compound, space group, theory, remark, result
Ru3Ni6Zn, P21/m, ML-DFT (r2SCAN), -, B0 231 GPa
amorphous Hf49Ti32Sr19 oxide, -, ML-r²SCAN+rVV10, a learned potential made the glass, mass density 6.72 g cm⁻³
MgB2GeN4, "P6_3cm, #185", "ML-HSE06 with spin-orbit coupling where it matters, over all directions", -, conduction-band effective mass 0.39 mₑ
B6H12MgO14P2, "P-1, #2", ML-r²SCAN+rVV10, -, rigidity modulus 15.2 GPa
PbTm2Se4, "I-42d, #122", ML-r²SCAN+rVV10, 4f levels left out, estimated VBM–CBM gap 2.10 eV
NaTlGeF6, "I-4m2, #119", ML-DFT (r2SCAN), -, rigidity modulus 10.3 GPa
Na2Li2CaBr6, "C2/m, #12", ML-r²SCAN+U+rVV10, -, effective mass of holes 1.92 mₑ
crystalline Mo3ScN4/HfSiO4 interface, -, ML-DFT (r2SCAN), a learned potential made the glass; this method failed a lab check, effective workfunction Φ_eff 3.98 eV